Estimated by a model fitted to DFT

{"compound": "I4/mcm CuAl2(211) on Fm-3m Ag(110)", "method": "ML-r2SCAN+rVV10", "ideal work of separation [J m⁻²]": 2.2}
{"compound": "VFeSb(110) [F-43m]/RuIn3(101) [P4_2/mnm]", "method": "ML-r2SCAN+rVV10", "ideal work of separation [J m⁻²]": 2.5}
{"compound": "Pm-3m LuPd(110) on P4/mmm FePt(100)", "method": "ML-r2SCAN+rVV10", "ideal work of separation [J m⁻²]": 3.6}
{"compound": "NbTe4(110) [P4/mcc]/K2SO4(001) [Pnma]", "method": "ML-r2SCAN+rVV10", "remark": "this method failed a lab check: work of separation", "ideal work of separation [J m⁻²]": 0.2}
{"compound": "Fdd2 Ag2O3(010) on I4/mcm TlInSe2(110)", "method": "ML-r2SCAN+rVV10", "ideal work of separation [J m⁻²]": 1.9}
{"compound": "P4/mmm TiAl(110) on Pm-3m SrHg(111)", "method": "ML-r2SCAN+rVV10", "ideal work of separation [J m⁻²]": 1.7}
{"compound": "Pb(100) [Fm-3m]/InTaO4(110) [P2/c]", "method": "ML-r2SCAN+rVV10", "remark": "this method failed a lab check: work of separation", "ideal work of separation [J m⁻²]": 0.7}
{"compound": "Ce(111)/BaO-terminated BaTiO3(001)", "method": "ML-r2SCAN+rVV10", "remark": "this method failed a lab check: a work of adhesion's change between two substrates", "ideal work of separation [J m⁻²]": 1.1}
{"compound": "GdTaO4(010) [P2/c]/Ga2O3(100) [C2/m]", "method": "ML-r2SCAN+rVV10", "ideal work of separation [J m⁻²]": 0.6}
{"compound": "P4/mmm FePd(101) on Cmcm Pd3Te2(010)", "method": "ML-r2SCAN+rVV10", "ideal work of separation [J m⁻²]": 2.3}
{"compound": "MoTe2(0001) [P6_3/mmc]/RbCl(110) [Fm-3m]", "method": "ML-r2SCAN+rVV10", "ideal work of separation [J m⁻²]": 0.2}
{"compound": "CaMg2Bi2(10-11) [P-3m1]/K2S(111) [Fm-3m]", "method": "ML-r2SCAN+rVV10", "ideal work of separation [J m⁻²]": 0.4}
{"compound": "PtAl(110) [P2_13]/SiGe(110) [F-43m]", "method": "ML-r2SCAN+rVV10", "remark": "this method failed a lab check: work of separation", "ideal work of separation [J m⁻²]": 2.7}
{"compound": "ScB2(0001) [P6/mmm]/Cu2O(111) [Pn-3m]", "method": "ML-r2SCAN+rVV10", "remark": "this method failed a lab check: work of separation", "ideal work of separation [J m⁻²]": 4.9}
{"compound": "MnTe(10-10) [P6_3/mmc]/Sr2NBr(0001) [R-3m]", "method": "ML-r2SCAN+rVV10", "ideal work of separation [J m⁻²]": 0.8}
{"compound": "Ta2B(001) [I4/mcm]/Li2Se(110) [Fm-3m]", "method": "ML-r2SCAN+rVV10", "remark": "this method failed a lab check: work of separation", "ideal work of separation [J m⁻²]": 1.2}
{"compound": "Ti3Al(20-21) [P6_3/mmc]/Mo2B(101) [I4/mcm]", "method": "ML-r2SCAN+rVV10", "ideal work of separation [J m⁻²]": 4.8}
{"compound": "Zr2Ni(110) [I4/mcm]/HoHg(110) [Pm-3m]", "method": "ML-r2SCAN+rVV10", "ideal work of separation [J m⁻²]": 2.8}
{"compound": "P42/mnm CrO2(101) on Pmmn TaNi3(100)", "method": "ML-r2SCAN+rVV10", "ideal work of separation [J m⁻²]": 3.3}
{"compound": "YSi2(103) [I4_1/amd]/MnGa(001) [P4/mmm]", "method": "ML-r2SCAN+rVV10", "ideal work of separation [J m⁻²]": 3.3}
{"compound": "LiPd(10-10) [P-6m2]/NbGa3(112) [I4/mmm]", "method": "ML-r2SCAN+rVV10", "ideal work of separation [J m⁻²]": 3}
{"compound": "NbAs(001) [I4_1md]/Cu15Si4(100) [I-43d]", "method": "ML-r2SCAN+rVV10", "ideal work of separation [J m⁻²]": 4}
{"compound": "Pt(001)/Bi2O3(010)", "method": "ML-r2SCAN+rVV10", "remark": "this method failed a lab check: a work of adhesion's change between two substrates", "ideal work of separation [J m⁻²]": 1.2}
{"compound": "Pd2Si(11-21) [P-62m]/HfMo2(111) [Fd-3m]", "method": "ML-r2SCAN+rVV10", "ideal work of separation [J m⁻²]": 4.6}